formula	space group	functional	remark	result
Bi4HgTe7	P-3m1	ML-HSE06+D3	-	predicted energy band gap 0.49 eV
WC(11-20)/Ca2GeO4(100) interface	-	ML-r²SCAN+rVV10 with HSE06 band edges	this method failed a lab check	n-SBH 0.93 eV